Estimates, from a fitted model

For each compound: ML-estimated ion-clamped dielectric constant; ML-estimated rigidity modulus [GPa]
ScI₃ 4.79 9
SnAl₁₂C₁₀ 7.2 100
RbTlZnSe3 5.8 12
Tm₃Y₅O₁₂ 3.52 68
Zn₃Ti₄CaO₁₂ 5.4 100
PTaO4 3.68 52
Ag2Ba(NO3)4 (P-1) 2.78 9
O₃RhY 6.7 80
Pr₂GeO₅ 3.71 48
CdMnSe₂ 5.9 14
NbEuSi₂O₈ 3.59 64
Mo₀.₈₅W₀.₁₅O₃ 5.4 39
Mg₀.₉₉Se₀.₀₁SiP₂ 7.6 35
Hf₀.₀₄Zr₀.₉₆Br₂.₈₇ 8.9 10
Cu₂LiF₅ 2.43 29
SrNaPO₄ 2.67 39
PrK₃I₆ 3.31 5.6
SnCr₂O₄ (Fd3̄m) 5.5 52
Mn₀.₀₁Zn₀.₉₉O 3.75 44
Sc₂HgSe₄ 8.1 21
Ag₀.₂₅Tl₀.₇₅GaS₂ (C2/c) 6.0 16
MnBi₀.₁Sb₁.₉Te₄ (R3̄m) 31.9 18
As₂F₆ 2.27 7.0
Zn₃Cs₂O₄ 3.51 27